About these data: all values are estimated by a machine-learned model of the named method and are neither calculated nor measured. Some random noise has been added.

For the first-neighbour pair formed by Br on the N sublattice and Sb substituting for N in Si3N4 (P63/m) (remark: all defects neutral), we find the ML-estimated HSE06 pair binding energy to be about 0.5 eV.
The short answer is that the ML-estimated HSE06 pairing energy (isolated neutral defects minus neutral pair, positive if bound) for the 1NN complex of the Al_i defect with one Mn atom in an interstitial position in cuprite Cu2O is 2.3 eV.
The binding energy (energy released when two neutral defects form a neutral pair) obtained with ML-estimated HSE06 for the Ru_i defect paired with a single F atom replacing As at nearest-neighbour distance in In0.5Ga0.5As, with In and Ga in alternate (001) planes (the real alloy is mostly random) is 1.6 eV.
Question: For a pair of adjacent defects in α-quartz SiO2 comprising an interstitial S atom and a single Au atom replacing Si, what is the neutral-state binding energy in ML-estimated HSE06? Answer: 3.5 eV.
For zinc-blende InP with Cl on the P sublattice sitting right next to C substituting for P, the ML-estimated HSE06 pair binding strength (energy by which the neutral pair lies below its separate neutral constituents) is 1.63 eV.
Here the defect-defect binding energy for a single Zr interstitial and the Pt_Sc substitutional defect on neighbouring sites in bixbyite Sc2O3 (remark: all defects neutral) is given by ML-estimated HSE06 as about 5.0 eV.
For the Mg_Ga substitutional defect with one Ta atom in place of a host Ga atom as its nearest neighbour in GaSb (F-43m), the pair stabilization energy (energy saved by combining two neutral defects into a neutral complex) expected from ML-estimated HSE06 is about 1.1 eV.
For the nearest-neighbour configuration of a single Nb atom replacing In and one C atom in place of a host O atom in In2O3, the ML-estimated HSE06 neutral-pair binding energy is 1.86 eV.
With exchange and correlation described by ML-estimated HSE06, the pair binding strength (energy by which the neutral pair lies below its separate neutral constituents) for monolayer MoTe2 containing F at a site normally held by Mo and Bi occupying one Mo site as nearest neighbours is about 1.7 eV.
Property: defect binding energy (pair and separate parts all uncharged, positive means bound); system: the Fe_i defect immediately neighbouring a single Sr atom replacing Hf in HfO2 (P21/c); ML-estimated HSE06 value: 5.6 eV.
